Machine-learning estimates for materials that may not exist (not simulated directly)

Crystal  Space group  Method  Remark  Result
AlHf2Si  #38  ML-r2SCAN  -  room-temperature resistivity 19.7 micro-ohm cm
Mg3PN  Pnma  ML-r2SCAN  -  formation energy per atom -0.91 eV atom⁻¹
Np2F2SeS  P-3m1  ML-r2SCAN  -  effective mass of electrons 1.16 m₀
LaCaNaCl6  #163  ML-r2SCAN+rVV10  -  hole mass 4.3 m₀
ZnSSe (Se fraction 0.875)/InGaAs (In fraction 0.125) heterostructure, (001) orientation, at the in-plane lattice constant of GaAs  -  ML-HSE06+SOC  this method failed a lab check  valence band step from In0.125Ga0.875As to ZnS0.125Se0.875 -0.99 eV
monolayer BiOBr/PtTe interface  -  ML-r2SCAN+rVV10 with HSE06 band edges  this method failed a lab check  n-type Schottky barrier -0.04 eV
Pt5V3(100) surface  #55  ML-r2SCAN  -  E_vac − EF 4.65 eV
Ta53Al47 glass  -  ML-r2SCAN  a learned potential made the glass; the modulus is about 15% above a fully relaxed glass's  E 162 GPa